Approximate values from a learned model for materials that may not exist:

ML-r2SCAN run on a-SiO2/a-HfO2 heterostructure with a ternary oxide interlayer of 75 cation% Mg and 25 cation% Eu (remark: a learned potential made the glass; this method failed a lab check; the HfO2 is largely crystalline) finished: threshold shift = -0.367 V
ML-r2SCAN run on largely disordered Be3Pt/amorphous Al2O3 interface, with 4.5 interfacial O atoms per nm² (remark: a learned potential made the glass) finished: unrelaxed work of separation = 3.20 J/m²
ML-r2SCAN run on rhombohedral KNa3B4O8 (space group R-3), temp. 300 K finished: isotopically pure lattice thermal conductivity = 1.19 W/(m K)
ML-r2SCAN run on orthorhombic Fe2SiN3 (space group Cmce), (010) surface plane finished: work function = 4.72 eV
ML-r2SCAN with HSE06 band edges run on trigonal Ti2WO6 (space group P-31m), O vacancy (V_{O}), in the growth environment that most promotes this defect (remark: further charges may be stable) finished: formation energy with Fermi level in mid gap = 1.74 eV
ML-r2SCAN run on tetragonal CaCoRhAs2 (space group I-4m2) finished: formation energy = -0.71 eV/atom
ML-r2SCAN run on Ga7Al3 (space group C2/m), (20-1) surface finished: surface energy = 0.51 J/m2
ML-r2SCAN run on Mo3Co on amorphous HfO2 (remark: a learned potential made the glass) finished: unrelaxed work of separation = 2.74 J/m²
ML-r2SCAN with HSE06 band edges run on Hf4CuSi4/InGaAs2(001) Schottky contact (remark: this method failed a lab check) finished: electron barrier = -0.09 eV
ML-r2SCAN+rVV10 run on tetragonal KNb4N5 (space group P4/mmm), (110) surface plane finished: work function = 2.79 eV
ML-r2SCAN run on MgFe3O6 (space group Cmmm), temperature: 300 finished: mean lattice thermal conductivity with one isotope of each element at 300 K by the Boltzmann equation in r2SCAN = 7.5 W/(m K)
ML-r2SCAN+rVV10 run on Ni(111)/ML MoSi2N4 finished: unrelaxed work of separation = 0.52 J/m²